Machine-learning estimates for possibly hypothetical materials

Mn8Ge16Se5O35 (#196) | ML-r²SCAN+U | shear modulus G: 55 GPa
V4O (#12) | ML-DFT (PBEsol) | shear modulus G: 93 GPa
Li7Zr9Rh7O32 (R3m) | ML-r²SCAN+U | shear modulus G: 56 GPa
SrCaMgAsP (Cmc21) | ML-DFT (r2SCAN) | shear modulus G: 32.4 GPa
LuCrAt6 (#163) | ML-r²SCAN+U+rVV10 | shear modulus G: 8.1 GPa
Ti6SiGe3SeO22 (#1) | ML-DFT (r2SCAN) | shear modulus G: 66 GPa
FeGa2MnO6 (#15) | ML-r²SCAN+U | shear modulus G: 70 GPa
BaSn2Sb2As2 (R-3m) | ML-DFT (r2SCAN) | shear modulus G: 26.6 GPa